Estimated by a model fitted to DFT

surrogate r2SCAN+rVV10 run on orthorhombic BaGeO3(001) with an orthorhombic PdSi(011) overlayer (remark: this method failed a lab check: work of separation) finished: work of separation = 1.26 J/m²
surrogate r2SCAN+rVV10 run on Td-WTe2(001) with a tetragonal Co2B(110) overlayer finished: work of separation = 1.79 J/m²
surrogate r2SCAN+rVV10 run on Pb(111) on N-ended Ta2N(−12−11) (ε-Fe2N structure) (remark: this method has passed no lab check, and failed one on pairs that react) finished: work of separation = 1.53 J/m²
surrogate r2SCAN+rVV10 run on tetragonal Mo2B(101) with a hexagonal Ti(10-10) overlayer finished: work of separation = 5.24 J/m²
surrogate r2SCAN+rVV10 run on orthorhombic TiSi(001) with a cubic LaZn(110) overlayer finished: work of separation = 2.33 J/m²
surrogate r2SCAN+rVV10 run on Os(0001)/RuO2(110) (remark: this method has passed no lab check, and failed one on pairs that react) finished: work of separation = 2.5 J/m²
surrogate r2SCAN+rVV10 run on Fm-3m Ag(100) on Pm-3m CuAu3(111) finished: work of separation = 2.31 J/m²
surrogate r2SCAN+rVV10 run on orthorhombic K2PtS2(001) with a cubic Ca3BiN(100) overlayer finished: work of separation = 0.67 J/m²
surrogate r2SCAN+rVV10 run on cubic KTaO3(110) with a tetragonal Ba2SnO4(001) overlayer finished: work of separation = 0.49 J/m²
surrogate r2SCAN+rVV10 run on P4/mmm CoPt(100) on Cmcm CsCuO(110) (remark: this method failed a lab check: work of separation) finished: work of separation = 0.62 J/m²
surrogate r2SCAN+rVV10 run on Pm-3m TbHg(110) on P-4m2 InGaSb2(001) [zincblende (100)] (remark: this method failed a lab check: work of separation) finished: work of separation = 1.7 J/m²
surrogate r2SCAN+rVV10 run on rock-salt HoS(100) with a rock-salt HoAs(100) overlayer finished: work of separation = 0.97 J/m²
surrogate r2SCAN+rVV10 run on rhombohedral CaPtF6(01-12) with a tetragonal CoPt(100) overlayer (remark: this method failed a lab check: work of separation) finished: work of separation = 1.48 J/m²
surrogate r2SCAN+rVV10 run on anti-Ruddlesden–Popper Ca4Bi2O(001) with a tetragonal NbTe4(110) overlayer (remark: this method failed a lab check: work of separation) finished: work of separation = 0.51 J/m²
surrogate r2SCAN+rVV10 run on Pm-3m BaMoO3(111) on Pm-3m Ti3AlC(100) finished: work of separation = 2.62 J/m²
surrogate r2SCAN+rVV10 run on cubic RhSi(111) with a rock-salt LaBi(100) overlayer finished: work of separation = 2.12 J/m²
surrogate r2SCAN+rVV10 run on cubic Ti2C(100) with a monoclinic Pt6Si5(001) overlayer finished: work of separation = 3.49 J/m²
surrogate r2SCAN+rVV10 run on fcc Ag(110) with a rhombohedral Ni3S2(10-11) overlayer finished: work of separation = 1.42 J/m²
surrogate r2SCAN+rVV10 run on orthorhombic FeP2(010) with a rhombohedral RbTbSe2(10-11) overlayer finished: work of separation = 0.35 J/m²
surrogate r2SCAN+rVV10 run on antifluorite Rh2P(110) with a rhombohedral Bi(01-12) overlayer finished: work of separation = 1.94 J/m²
surrogate r2SCAN+rVV10 run on cubic PbSe(110) with a tetragonal Nb5Te4(100) overlayer (remark: this method failed a lab check: work of separation) finished: work of separation = 0.33 J/m²
surrogate r2SCAN+rVV10 run on cubic C(111) with a tetragonal Ni3P(110) overlayer (remark: this method failed a lab check: work of separation) finished: work of separation = 4.59 J/m²
surrogate r2SCAN+rVV10 run on cubic SrTiO3(100) with a monoclinic Gd3BiO3(100) overlayer finished: work of separation = 1.83 J/m²
surrogate r2SCAN+rVV10 run on cubic GaAs(100) with a tetragonal Pd4Se(110) overlayer (remark: this method failed a lab check: work of separation) finished: work of separation = 2.57 J/m²